Estimates for ideal, clean interfaces

| Crystal | Theory | Remark | Ideal work of separation [J m⁻²] |
|---|---|---|---|
| ReO₃(110) covered by Mg(0001) | surrogate r²SCAN+rVV10 | this method has passed no lab check, and failed one on pairs that react | 2.16 |
| Sn(110) grown on Cr₂AlC(101̄0) | surrogate r²SCAN+rVV10 | - | 1.79 |